# Properties predicted by machine learning (not first-principles results)

cubic Eu2OsH6 (Fm-3m) by ML-r2SCAN => predicted electronic band gap 0.28 eV
monoclinic K3V2Ga3Hg3O12 (C2/c) by ML-r2SCAN+rVV10 => predicted electronic band gap 2.15 eV